This document contains no calculations or measurements, only machine-learned estimates of what each named method would give. Some random noise has been added.

[estimated r2SCAN+rVV10] The work of separation (relaxed separated slabs minus the joined interface, per unit area, with the impurity on its preferred side) for a film of Ru(0001) on CrB-structured TaB(111) with 1.1e15 atoms/cm² of S at the interface (remark: this method has passed no lab check, and failed one on pairs that react) is 2.3 J/m².
With the estimated r2SCAN functional, the relaxed work of adhesion for Fe2P-structured Pd2Si(11-21) covered first with S impurities at 1.1e15 cm⁻² and then with Sb(0001) (remark: not checked against measurements) works out to 0.1 J/m².
Within estimated r2SCAN, the relaxed separation energy per unit area for W(110) bonded to wurtzite-structured ZnO(10-10) with 8.0 atoms/nm² of Al in between (remark: not checked against measurements) comes to about 1.76 J/m².
With the estimated r2SCAN functional, the relaxed work of separation for the NiAl(110)/CrB-structured TaB(111) interface with 8.2 atoms/nm² of Si (remark: not checked against measurements) works out to 1.6 J/m².
What does estimated r2SCAN give for the separation energy per unit area (after relaxation, impurity kept on the side that minimizes the energy) of TiAl(101) on Ti-ended 211 MAX-structured Ti2SnC(0001) with O at a dose of 5.8e14 cm^-2 between them (remark: not checked against measurements)? about 2.5 J/m².
In the case of Nb(110) on Pb-ended tetragonal perovskite-structured PbTiO3(100) with O at an areal density of 9.2 nm^-2 where the two meet (remark: this method failed a lab check: a work of adhesion's change between two substrates), the relaxed work of adhesion from estimated r2SCAN+rVV10 is 0.5 J/m².
Our estimated r2SCAN+rVV10 estimate of the interfacial work of separation (both surfaces relaxed, impurity retained by the one that binds it more strongly) for Co(0001)/Ta-ended TaN(10-11) (tungsten carbide type) with a sheet density of 2.5e14 S atoms per cm² between film and substrate (remark: this method has passed no lab check, and failed one on pairs that react) is about 3.7 J/m².
Note that the estimated r2SCAN+rVV10 interfacial work of separation (both surfaces relaxed, impurity retained by the one that binds it more strongly) for a layer of Al(111) on a substrate of B-ended aluminium diboride-structured AlB2(0001) with F at a coverage of 2/3 ML sandwiched between them (remark: this method has passed no lab check, and failed one on pairs that react) is about 2.3 J/m².
Within the estimated r2SCAN+rVV10 approximation, the work of separation (relaxed, with the impurity staying on whichever surface gives the lower energy) for Ta(110) deposited over B at an areal density of 7.9 nm^-2 on TiSi2(010) (C54 type) (remark: this method has passed no lab check, and failed one on pairs that react) takes the value 4.5 J/m².
Modelling CuAl2-structured W2B(101) coated with AgMg(110), with C at a coverage of 0.25 ML at the boundary (remark: not checked against measurements) with estimated r2SCAN, one finds that the work of separation is about 2.0 J/m².
At the estimated r2SCAN+rVV10 level, the relaxed separation energy per unit area for an interface holding O impurities at 1.1e15 cm⁻² between Ni(111) and ilmenite-structured ZnTiO3(0001) (remark: this method failed a lab check: a work of adhesion's change between two substrates) is 0.8 J/m².
If you need the relaxed interfacial work of separation for Sb(0001)/B-ended aluminium diboride-structured ScB2(11-21) with 5.7e14 atoms/cm² of Zr between film and substrate (remark: not checked against measurements), estimated r2SCAN gives 2.1 J/m².
Estimated r2SCAN predicts the relaxed separation energy per unit area for a layer of RuAl(110) on a substrate of In2O3(110) (bixbyite type) with 2.8e14 Cl atoms per square centimetre sandwiched between them (remark: not checked against measurements) to be 0.9 J/m².
Evaluating the work of adhesion (energy per area to part the interface into relaxed surfaces, leaving the impurity where the energy is lower) for Pd(111) on rock salt-structured TiN(110) with 3.4 atoms of F per square nanometre trapped beneath the film (remark: this method has passed no lab check, and failed one on pairs that react) with estimated r2SCAN+rVV10 gives about 1.4 J/m².
When the Sn(100)/orthorhombic perovskite-structured LaGaO3(120) boundary decorated with S at an areal density of 12.8 nm^-2 (remark: this method failed a lab check: a work of adhesion's change between two substrates) is treated with estimated r2SCAN+rVV10, the relaxed adhesion energy (work per area to split the interface, minimized over which surface keeps the impurity) is 0.38 J/m².
Estimated relaxed work of separation (impurity left on the energetically preferred surface) for the Nb(110)-on-Ti-ended Mn5Si3-structured Ti5Si3(0001) interface carrying 11.8 atoms/nm² of Cl (remark: this method has passed no lab check, and failed one on pairs that react) (estimated r2SCAN+rVV10): 1.8 J/m².
